# Properties predicted by machine learning for known or invented materials (not first-principles results)

zinc-blende CdO, H interstitial, optimal growth conditions for forming the defect by ML-r²SCAN with HSE06 band edges (remark: further charges may be stable) => formation energy (EF = Eg/2) -0.47 eV
K3Sc2Ti2Ni2SbO13 (C2/m), at 300 K by ML-r²SCAN+U => lattice thermal conductivity κ_pure of isotopically pure material 4.8 W/m·K
Na(110) in contact with fluorite-structured CeO2(110) by ML-r²SCAN+rVV10 with HSE06 band edges => ΦBn 0.69 eV
Mo2GaTlO8(10-13) slab (No. 164), from the bulk band edges by ML-hybrid DFT (HSE06) => IP 8.71 eV
In0.9375Ga0.0625As/In0.4375Al0.5625As on InP(001) by ML-HSE06+SOC (remark: this method failed a lab check) => VBO (In0.9375Ga0.0625As relative to In0.4375Al0.5625As) 0.41 eV
RuSrO3 (No. 166), O vacancy migration, path: the easiest by ML-r²SCAN on a learned potential's paths => migration barrier 1.61 eV
Pb2Zn3Mg2S7 (No. 12), temperature: 300 by ML-DFT (r2SCAN) => mean κ_lat at 300 K with no phonon–isotope scattering (r2SCAN phonon BTE) 1.35 W/m·K
Hf9Mg15TaZnCu2 (R3m) by ML-DFT (r2SCAN) => intrinsic resistivity at 300 K 68 μΩ cm
In0.0625Al0.0625Ga0.875Sb/Al0.9375Ga0.0625Sb heterojunction on a (001) Al0.625Ga0.375Sb substrate by ML-HSE06+SOC (remark: this method failed a lab check) => CBO (Al0.9375Ga0.0625Sb relative to In0.0625Al0.0625Ga0.875Sb) 0.51 eV
CdCu2GeSbSe3 (No. 8), interstitial Cu (Cu_i) diffusion, ion charge: 1, path: the easiest by ML-r²SCAN on a learned potential's paths => migration barrier 0.19 eV
TiMgRbI6 (No. 5) by ML-r²SCAN+U+rVV10 => hole effective mass 6.4 mₑ
Mo6ThSe2S6(-111) slab (No. 2), from the bulk band edges by ML-hybrid DFT (HSE06) => IP 5.47 eV